Estimates, from a fitted model

Columns: ML-estimated bulk modulus [GPa]; ML-estimated enthalpy of formation [eV per atom]; ML-estimated volume per atom [Å³]; ML-estimated thermal conductivity [W/m·K]
BaInClO2 = 81, -2.4, 18.41, 3.19
Zn2Rh3Se2 (space group R-3m, No. 166) = 117, -0.48, 16.34, 6.9
K3YbZn2Bi3 = 24.1, -0.52, 32.6, 1.04
Mn3Si2S6 = 42.8, -0.9, 19.87, 2.93
Ru0.9S0.1 = 283, -0.08, 13.82, 34.6
P(Mo3Se4)2 = 71, -0.63, 19.59, 2.26
NbCr2SbO8 = 186, -2.3, 10.77, 5.1
ZnCa(CO3)2 = 98, -2.1, 10.60, 3.11